AlAu2F12 (C2/c); ML-r2SCAN+U; estimated band-gap energy (incl. SOC): 0.53 eV
O12F14I2N2 (Cm, No. 8); ML-r2SCAN+rVV10; estimated band-gap energy (incl. SOC): 1.16 eV
Y3Co4In13 (Pm-3n, No. 223); ML-r2SCAN meta-GGA; estimated band-gap energy (incl. SOC): 0.00 eV
TeO3 (P63/mcm); ML-r2SCAN meta-GGA; estimated band-gap energy (incl. SOC): 1.60 eV
K2Cu3GeF12 (C2/m); ML-r2SCAN+U; estimated band-gap energy (incl. SOC): 2.73 eV
Pr3Si2Te8Br (C2/c); ML-HSE06 hybrid DFT (remark: 4f levels left out); estimated band-gap energy (incl. SOC): 1.40 eV
Ga2SSe2 (I41md); ML-r2SCAN+rVV10; estimated band-gap energy (incl. SOC): 2.28 eV
H23C23IN4 (P1, No. 1); ML-HSE06 hybrid DFT; estimated band-gap energy (incl. SOC): 3.24 eV
Ca3BiP (P4/mbm, No. 127); ML-HSE06 hybrid DFT; estimated band-gap energy (incl. SOC): 0.48 eV
H6C9N4Cl12O6 (R-3m, No. 166); ML-HSE06 hybrid DFT; estimated band-gap energy (incl. SOC): 4.39 eV
Li3Y3TiS8 (R-3m, No. 166); ML-HSE06 hybrid DFT; estimated band-gap energy (incl. SOC): 2.09 eV
ScCuSbO4 (Pna21, No. 33); ML-HSE06 hybrid DFT; estimated band-gap energy (incl. SOC): 2.68 eV
Be5In2 (R-3m); ML-r2SCAN meta-GGA; estimated band-gap energy (incl. SOC): 0.00 eV
K2FeAu4S4 (Ibam, No. 72); ML-HSE06 hybrid DFT; estimated band-gap energy (incl. SOC): 1.98 eV
Zn5Ga35W24 (P-62m, No. 189); ML-r2SCAN meta-GGA; estimated band-gap energy (incl. SOC): 0.00 eV
BaPt3Al2 (P6/mmm); ML-r2SCAN meta-GGA; estimated band-gap energy (incl. SOC): 0.00 eV
ZnCrOsO6 (P-1, No. 2); ML-r2SCAN meta-GGA; estimated band-gap energy (incl. SOC): 0.17 eV
Ba2CaTe3O12 (R-3m, No. 166); ML-HSE06 hybrid DFT; estimated band-gap energy (incl. SOC): 3.55 eV
Co2Ag3AuSe7S3 (Fd-3m); ML-r2SCAN meta-GGA; estimated band-gap energy (incl. SOC): 0.00 eV
Na8OBr3F3 (R-3m, No. 166); ML-HSE06 hybrid DFT; estimated band-gap energy (incl. SOC): 3.67 eV
S3Co2Pd (P4/mmm, No. 123); ML-r2SCAN meta-GGA; estimated band-gap energy (incl. SOC): 0.00 eV
SrAlBi2 (Cmcm, No. 63); ML-r2SCAN+rVV10; estimated band-gap energy (incl. SOC): 0.00 eV
ordered In0.8Ga0.2As (R3m, No. 160); ML-HSEsol; estimated band-gap energy (incl. SOC): 0.25 eV
Cs3WH7 (Fmm2, No. 42); ML-HSE06 hybrid DFT; estimated band-gap energy (incl. SOC): 2.49 eV